# Learned estimates of DFT results for materials that may not exist (not first-principles results)

With ML-r2SCAN+rVV10, we obtain for the HfSi(210) (Pnma)/BeTe(110) (F-43m) interface (remark: this method failed a lab check) an interfacial work of separation of 0.84 J/m^2.
Calculations on the ZrH2(101) (I4/mmm)/Mo3Te4(10-11) (R-3) interface with ML-r2SCAN+rVV10 (remark: this method failed a lab check) yield an interfacial work of separation of 1.17 J/m^2.